Approximate values from a learned model for real and hypothetical materials

Q: What does ML-DFT-r2SCAN give for Ge2Si2O7 (space group C2/c)?
A: The bulk modulus is 43.7 GPa.

Task: estimate the ML-r2SCAN+rVV10 with HSE06 band edges result for the vanadium(100)/strontium titanate (100) interface (remark: this method failed a lab check).
Answer: n-type barrier height 0.37 eV

Task: estimate the ML-DFT-r2SCAN result for the (10-14) surface of Y2Tc3Ga (space group R-3m).
Answer: electron work function 3.48 eV

Task: estimate the ML-r2SCAN+rVV10 result for Pa₂NaRbS₅ (100) (space group I4/mcm).
Answer: surface formation energy 0.63 J m-2

Task: estimate the ML model of a learned potential result for amorphous Si₆As₉Se₅₀S₃₅.
Answer: density 3.21 g cm⁻³

Task: estimate the ML-DFT-HSE06 result for amorphous Si₁₅Sb₂₉Te₄₀Se₁₆ (remark: a learned potential made the glass).
Answer: estimated electronic band gap ignoring tail states 1.63 eV

Task: estimate the ML-DFT-r2SCAN result for HgRbKS₂O₂F₁₂ (space group P-1).
Answer: bulk modulus 15.0 GPa

Task: estimate the ML-r2SCAN+rVV10 result for palladium tetrafluoride (110) grown on barium stannate (110) (remark: this method failed a lab check).
Answer: ideal work of separation 1.76 J m-2

Q: What does ML-r2SCAN+rVV10 with HSE06 band edges give for the rhenium(10-10)/single-layer gallium telluride contact (remark: this method failed a lab check)?
A: The n-type barrier height is 0.86 eV.

Task: estimate the ML-DFT-r2SCAN result for MgY on SiGe(110).
Answer: interfacial energy σ -1.27 J m-2

Q: What does ML-r2SCAN+rVV10 give for La3P2Se (space group P-3m1)?
A: The formation enthalpy is -2.07 eV atom⁻¹.

Q: What does ML-r2SCAN+U+rVV10 give for NiAg₆Br₁₂ (space group R-3)?
A: The plasma energy ħω_p is 1.17 eV.

Task: estimate the ML-DFT-r2SCAN result for Re₄Fe₂Cd₂O₁₉ (space group I-4m2).
Answer: estimated E_g 2.19 eV

Task: estimate the ML-DFT-r2SCAN result for amorphous Ca55Ti39La6 (remark: a learned potential made the glass).
Answer: ΔE_f 0.25 eV atom⁻¹

Q: What does ML-DFT-r2SCAN give for the (100) surface of Sr2GeO4 (space group Pnma)?
A: The valence band maximum below the vacuum level is 4.40 eV.

Q: What does ML-DFT-r2SCAN give for Sc₃LuY₂O₉ (space group P1)?
A: The bulk modulus is 171 GPa.